Estimated by a model fitted to DFT

A Li atom occupying a Mg site paired with Sr replacing a Mg atom in MgO in Fm-3m was studied in ML-estimated HSE06, where its binding energy with the Fermi level at mid-gap equals 0.2 eV.
Within ML-estimated HSE06, La replacing a Mo atom next to P on the Mo site in 2H-MoS2 in P63/mmc is found to have a binding energy when E_F lies at mid-gap of 0.35 eV.
Interstitial F next to interstitial F in cubic BN was studied in ML-estimated HSE06, where its binding energy for all-neutral constituents equals 2.91 eV.
Within ML-estimated HSE06, a single C interstitial and substitutional Li on the Zn site side by side in zinc-blende ZnSe is found to have an energy gain upon Li_Zn(-1) + C_i(+1) → Li_Zn–C_i(0) of 0.89 eV.
A complex of As occupying one Si site and one N atom in place of a host Si atom at nearest-neighbour separation in SiGe, ordered as zinc blende (the real alloy is random) was studied in ML-HSE06, where its binding energy (positive if they attract) (Fermi level at the valence band's top) equals -0.18 eV.
Within ML-HSE06, F on O's site next to interstitial vanadium (V, which isn't a vacancy) in monoclinic HfO2 in P21/c is found to have a binding energy of the complex for neutral pair from neutral constituents (positive means attraction) of 1.08 eV.
Within ML-estimated HSE06, the C_i-Cu_i pair in rutile SnO2 in P42/mnm is found to have a binding energy with pair and constituents neutral of 1.24 eV.
The V_Si defect directly beside the Si monovacancy in HfSiO4 in I41/amd was studied in ML-estimated HSE06, where its binding energy when E_F lies at the valence band's top equals 0.72 eV.
Within ML-HSE06, Zr on the In sublattice in the first coordination shell of the La-on-Ga substitution in In0.5Ga0.5As, with In and Ga in alternate (001) planes (the real alloy is mostly random) is found to have a binding energy (positive if they attract) (Fermi level at mid-gap) of 0.07 eV.
Sr on the In sublattice and substitutional Mn on the In site on neighbouring sites in InGaZnO4 in P2/m (an ordered alloy) was studied in surrogate HSE06, where its stabilization energy of the pair in Mn_In(0) + Sr_In(-1) → Mn_In–Sr_In(-1) equals 0.12 eV.
The nearest-neighbour pair of interstitial Cu and the Cl-on-C substitution in 4H-SiC in P63mc was studied in ML-estimated HSE06, where its binding energy for Cl_C(0) + Cu_i(-1) → Cl_C–Cu_i(-1) equals 1.24 eV.
Within ML-HSE06, a nearest-neighbor pair of Ga substituting for Ca and C replacing a F atom in fluorite CaF2 is found to have a complex binding energy for total charge +4 of 0.76 eV.
Within ML-predicted HSE06, Cu on W's site next to Nb on W's site in bulk 2H-WSe2 is found to have a binding energy (positive if they attract) (Cu_W(+1) + Nb_W(-1) → Cu_W–Nb_W(0)) of 0.48 eV.
Within ML-predicted HSE06, interstitial Co next to interstitial Ga in hexagonal GaN is found to have a binding energy (positive if they attract) (Co_i(+1) + Ga_i(+1) + e⁻ → Co_i–Ga_i(+1)) of 0.46 eV.
Within ML-HSE06, bismuth at a silicon site next to a cobalt atom at an interstitial site in silicon is found to have a neutral binding energy of 0.24 eV.
Zr on Ga's site next to interstitial vanadium (V, which isn't a vacancy) in zinc-blende GaAs in F-43m was studied in estimated HSE06, where its association energy for (Zr_{Ga}-vanadiumᵢ)[+2] from Zr_{Ga}[+1] + vanadiumᵢ[+1] (> 0 is attractive) equals -0.05 eV.